Machine-learning estimates, not calculations

At the surrogate r²SCAN+rVV10 level, Fd-3m YPt2 (111) grown on C2/m Pt3Si (110) shows a work of separation of 4.2 J/m2. According to surrogate r²SCAN+rVV10, P-6m2 LiPd (10-11) grown on Fm-3m MgO (100) (remark: this method failed a lab check: work of separation) has a work of separation of 0.8 J/m2. According to surrogate r²SCAN+rVV10, Os(0001) on RuB2(210) (ruthenium diboride structure) (remark: this method has passed no lab check, and failed one on pairs that react) has a work of separation of 4.2 J/m2. According to surrogate r²SCAN+rVV10, Al (111) on top of rock salt-structured VN (110) (remark: this method has passed no lab check, and failed one on pairs that react) has a work of separation of 2.7 J/m2. At the surrogate r²SCAN+rVV10 level, P6/mmm TaB2 (0001) grown on R-3m Bi2Te3 (0001) (remark: this method failed a lab check: work of separation) shows a work of separation of 2 J/m2. At the surrogate r²SCAN+rVV10 level, P63/mmc NbSe2(0001) on Pm-3m UO3(100) (remark: this method failed a lab check: work of separation) shows a work of separation of 0.3 J/m2. At the surrogate r²SCAN+rVV10 level, Fm-3m ZrN (100) grown on F-43m ZrCoBi (100) (remark: this method failed a lab check: work of separation) shows a work of separation of 2.5 J/m2. According to surrogate r²SCAN+rVV10, Fm-3m ZrO2 (111) grown on Fm-3m Li2S (111) has a work of separation of 0.5 J/m2. At the surrogate r²SCAN+rVV10 level, Pmc21 ScAlN2(110) [wurtzite (10-10)] on R3m GeTe(11-20) shows a work of separation of 1.1 J/m2. According to surrogate r²SCAN+rVV10, I4/mmm NbGa3 (001) grown on Fdd2 Y3Ge5 (011) has a work of separation of 2.2 J/m2. According to surrogate r²SCAN+rVV10, P-6m2 NbN (10-10) grown on I4/mcm Zr2Si (001) has a work of separation of 4.2 J/m2. According to surrogate r²SCAN+rVV10, Pm-3m ZrIr3 (100) grown on P63/mmc Co (0001) has a work of separation of 4.6 J/m2.